Machine-learning estimates, not calculations

1. cubic diamond (C), C interstitial paired with a K interstitial: ML-predicted HSE06 binding energy at E_F = mid-gap 1.58 eV